# Values estimated by a neural network

When orthorhombic AuYCuS4 in Imma is calculated with ML-r2SCAN meta-GGA, the imaginary part of the interband dielectric function at 1.5 eV is 4.39.
We ran ML-r2SCAN meta-GGA on tetragonal YAgOTe in I-4c2 and found that its ν is 0.317.
We ran ML-r2SCAN+rVV10 on monoclinic ScHf2Te4 in C2/m and found that its binding energy per atom relative to free atoms (SOC included) is 4.75 eV/atom.
We ran ML-r2SCAN meta-GGA on triclinic La3Ce2HfTa3O18 in P-1 and found that its vibrational free energy at 200 K is 48.1 meV atom⁻¹.
When Ir2Al5 in C2/c is calculated with ML-r2SCAN meta-GGA, the second-order elastic constant C11 is 263 GPa.
We ran ML-r2SCAN meta-GGA on tetragonal Y3Ru2Ge in P4/mmm and found that its imaginary part of the interband dielectric function at 1 eV is 31.8.
When orthorhombic NiRhSn2 in Pnnm is calculated with ML-r2SCAN meta-GGA, the 400–700 nm absorption cross section per volume of a sphere in water in the small-particle limit is 19.4 μm²/μm³.
We ran ML-r2SCAN+rVV10 with HSE06 band edges on Se on the Ba site in orthorhombic MgBaSe2 in Pna21 (under the most favorable growth conditions for the defect) (remark: further charges may be stable) and found that its E_f(q = +2, EF = E_VBM) is 0.69 eV.
We ran ML-r2SCAN+rVV10 shifted to the HSE06 gap on Cs3RbGa4S8 in C2/c and found that its 589 nm refractive index is 2.08.
When Pd(111) on NiGe(011) (MnP structure) is calculated with ML-r2SCAN+rVV10 (remark: this method failed a lab check), the angle of contact is 45 deg.
We ran ML-r2SCAN+rVV10 shifted to the HSE06 gap on triclinic C12H10Cl2O7S2Zn2 in P-1 and found that its photon energy at which the direct absorption coefficient reaches 10 μm⁻¹ is 4.66 eV.
We ran ML-r2SCAN meta-GGA on orthorhombic YWN3 in Ama2 and found that its vibrational frequency with the highest IR intensity is 626 cm-1.